Machine-learning estimates, not calculations

* GaP [F-43m], Bi migration by the interstitial mechanism, zinc-blende, charge +1: ML-predicted r2SCAN migration barrier 1.09 eV
* wurtzite aluminium nitride [P6_3mc, hexagonal], Be_{Al}-Fe_{Al} associate: ML-predicted HSE06 pair binding energy for Be_{Al}^0 + Fe_{Al}^0 → (Be_{Al}–Fe_{Al})^0 (energy cost of separating the pair) 0.29 eV
* HfSiO4 [I41/amd], C on O's site next to Y on Hf's site: ML-estimated HSE06 pair binding energy for neutral defects (energy cost of separating the pair) 3.08 eV
* carborundum [F-43m, cubic], Si-vacancy-assisted migration of Si-site Re, 3C, +2 charge state: estimated r2SCAN migration barrier 5.32 eV